Surrogate-model predictions

crystal & space group & case & theory & remark & result \\
\hline
alpha-quartz GeO2 & P3121 & H atom at an interstitial site beside a H atom at an interstitial site & ML-estimated HSE06 & - & binding energy for H_i(+1) + H_i(+1) → H_i–H_i(+2) -0.67 eV \\
cubic BAs & F-43m & nearest-neighbor pair of an iron interstitial and oxygen in place of one arsenic atom & estimated HSE06 & - & binding energy for E_F pinned at the valence band's top 0.54 eV \\
HfO2 & Pca21 & In-on-Hf substitution paired with a single Fe atom replacing Hf at nearest-neighbour distance & ML-predicted HSE06 & - & binding energy of the pair in charge state -3 -0.23 eV \\
TiO2 & I41/amd & Cl migration by the vacancy mechanism, anatase, on O's site, paired with a vacancy of O, charge +1 & ML-estimated HSE06 & - & migration energy 2.87 eV \\
hexagonal BN & - & Si occupying one B site as a nearest neighbour of substitutional P on the B site & surrogate HSE06 & shallow levels aren't counted & thermodynamic charge transition level (+1/0) from the valence band 3.83 eV \\
wurtzite AlN & P63mc & As on Al's site next to interstitial Li & estimated HSE06 & shallow levels aren't counted & transition level above valence band (-1/-2) 5.52 eV \\
zinc-blende ZnS & - & nearest-neighbour configuration of Sr on the Zn sublattice and interstitial Cl & surrogate HSE06 & - & binding energy (positive if they attract) (Sr_Zn(0) + Cl_i(-1) → Sr_Zn–Cl_i(-1)) 0.4 eV \\
InP & F-43m & interstitial nickel diffusion, zinc-blende, charge +1 & estimated r2SCAN & - & activation energy for migration 0.46 eV \\
β-Si3N4 & - & complex of B on the Si site and a missing Si atom & ML-estimated HSE06 & - & binding energy (attraction positive) for B_Si(-1) + v_Si(-1) → B_Si–v_Si(-2) 0.19 eV \\
germanium & - & complex of Te on the Ge sublattice and Al at a site normally held by Ge at nearest-neighbour separation & ML-HSE06 & - & fixed-charge binding energy (q = +1) 0.84 eV \\
4H-SiC & - & Zn_C-Cl_i complex & ML-estimated HSE06 & - & binding energy for Zn_C(+1) + Cl_i(+1) → Zn_C–Cl_i(+2) 0.79 eV \\
Y2O3 & - & mobile interstitial B [+1], bixbyite & surrogate HSE06 & - & energy barrier for diffusion (excluding formation) 1.88 eV \\